Estimated by a model fitted to DFT

wurtzite gallium mononitride, Mn-Ni pair (Mn_{i}–Ni_{i}) / ML-DFT-HSE06 (remark: shallow levels aren't counted) / ε(+/0) − Ev: 2.36 eV